Rough figures, taken from calculations and perturbed at random

| Compound | Symmetry | Case | Theory | Remark | Result |
|---|---|---|---|---|---|
| polar orthorhombic HfO2 | - | Ta replacing a Hf atom paired with Zr in place of one Hf atom | approximate HSE06 | - | energy released by the reaction Ta_Hf(-1) + Zr_Hf(0) → Ta_Hf–Zr_Hf(-1) -0.04 eV |
| alpha-Al2O3 | - | nearest-neighbor pair of a H atom at an interstitial site and Ca in place of one Al atom | approximate HSE06 | - | Fermi-level-dependent binding energy at the conduction band's bottom 0.46 eV |
| wurtzite AlN | P63mc | Ga on Al's site next to a vacancy of N | approximate HSE06 | - | transition level for 0/-1 relative to the VBM 4.37 eV |
| hexagonal La2O3 | P-3m1 | nearest-neighbour pair of Al at a site normally held by La and Sr occupying one La site | approximate HSE06 | the host may rearrange around Al_La–Sr_La(+1) | energy of the +1/0 transition above the valence band top 0.36 eV |